Surrogate-model predictions

HfZrO4 [Pc], Sc on Hf's site next to interstitial Be, an ordered alloy by ML-estimated HSE -> association energy (Fermi level at the host's own trapped hole's level, isolated defects minus complex) 0.23 eV
monoclinic ZrO2 [P21/c, No. 14], Ca_Zr–Li_i complex by ML-predicted HSE -> association energy (Ca_Zr⁰ + Li_i⁺ → (Ca_Zr–Li_i)⁺, isolated defects minus complex) 0.32 eV
β-Si3N4, B_Si–C_Si complex by ML-HSE -> association energy (neutral defects, isolated defects minus complex) 0.92 eV
wurtzite ZnO, N_O–O_Zn complex by ML-estimated HSE -> association energy (N_O⁻ + O_Zn⁰ → (N_O–O_Zn)⁻, isolated defects minus complex) 1.64 eV
4H-SiC [P63mc], In on C's site next to P on Si's site by ML-HSE -> association energy (neutral defects, isolated defects minus complex) 2.94 eV
hexagonal GaN, Hf_Ga–Nb_Ga complex by ML-predicted HSE -> association energy (Hf_Ga⁺ + Nb_Ga⁰ → (Hf_Ga–Nb_Ga)⁺, isolated defects minus complex) 0.33 eV
zincblende InP [F-43m, No. 216], O_P–Re_In complex by ML-predicted HSE -> association energy (Fermi level at the conduction band minimum, isolated defects minus complex) 0.67 eV
alpha-quartz SiO2 [P3221], Ag on Si's site next to Sn on Si's site by ML-predicted HSE -> association energy (Ag_Si²⁻ + Sn_Si⁰ → (Ag_Si–Sn_Si)²⁻, isolated defects minus complex) 0.27 eV
ferroelectric orthorhombic HfO2, Fe_Hf–La_Hf complex by surrogate HSE -> association energy (neutral defects, isolated defects minus complex) 0.72 eV
CuAu-I ordered In0.5Ga0.5As, Ca_In–Na_i complex, ordered alloy by surrogate HSE -> association energy (neutral defects, isolated defects minus complex) 1.02 eV
rutile SnO2 [P42/mnm, No. 136], Mo_Sn–Va_Sn complex by surrogate HSE -> association energy (Mo_Sn⁺ + Va_Sn³⁻ → (Mo_Sn–Va_Sn)²⁻, isolated defects minus complex) 3.83 eV
beta-Ga2O3 [C2/m, No. 12], W_Ga–Va_O complex by estimated HSE -> association energy (Fermi level in the middle of the gap, isolated defects minus complex) -0.89 eV
monoclinic Ga1 In1 O4 Zn1 [P2/m, No. 10], Hf_Zn–Ti_In complex, ordered alloy by ML-predicted HSE -> association energy (Fermi level at the valence band maximum, isolated defects minus complex) -0.36 eV
2H-MoS2 [P63/mmc, No. 194], Li_Mo–O_S complex by ML-predicted HSE -> association energy (Li_Mo²⁻ + O_S⁰ → (Li_Mo–O_S)²⁻, isolated defects minus complex) 0.67 eV
rhombohedral LaAlO3 [R-3c], interstitial K next to interstitial Mn by surrogate HSE -> association energy (neutral defects, isolated defects minus complex) 0.77 eV
diamond (C), Bi_C–Ni_i complex by ML-estimated HSE -> association energy (Bi_C⁺ + Ni_i⁰ → (Bi_C–Ni_i)⁺, isolated defects minus complex) 0.84 eV
alpha-CaF2, Al_Ca–Si_Ca complex by ML-estimated HSE -> association energy (Al_Ca⁺ + Si_Ca²⁺ → (Al_Ca–Si_Ca)³⁺, isolated defects minus complex) 0.07 eV
Si-I, Cr_i–O_i complex by estimated HSE -> association energy (Cr_i⁺ + O_i⁰ → (Cr_i–O_i)⁺, isolated defects minus complex) 0.53 eV
α-Al2O3, Ba_Al–Li_Al complex by surrogate HSE -> association energy (Ba_Al⁰ + Li_Al²⁻ → (Ba_Al–Li_Al)²⁻, isolated defects minus complex) 0.94 eV
wurtzite BeO [P63mc, No. 186], Si_O–Va_Be complex by estimated HSE -> association energy (Si_O⁴⁺ + Va_Be⁰ → (Si_O–Va_Be)⁴⁺, isolated defects minus complex) 6.59 eV
bixbyite Sc2O3, Cd_Sc–Va_Sc complex by ML-predicted HSE -> association energy (Cd_Sc⁻ + Va_Sc³⁻ → (Cd_Sc–Va_Sc)⁴⁻, isolated defects minus complex) -0.64 eV
rutile (TiO2), Si_Ti–Cl_i complex by surrogate HSE -> association energy (neutral defects, isolated defects minus complex) 0.27 eV
wurtzite AlN, Na_Al–Sc_Al complex by surrogate HSE -> association energy (Na_Al⁺ + Sc_Al⁰ → (Na_Al–Sc_Al)⁺, isolated defects minus complex) 0.05 eV
A-La2O3, C_La–Si_La complex by ML-estimated HSE -> association energy (neutral defects, isolated defects minus complex) 2.46 eV
zincblende ZnSe, Sb_Zn–H_i complex by ML-HSE -> association energy (Sb_Zn⁺ + H_i⁺ → (Sb_Zn–H_i)²⁺, isolated defects minus complex) -0.15 eV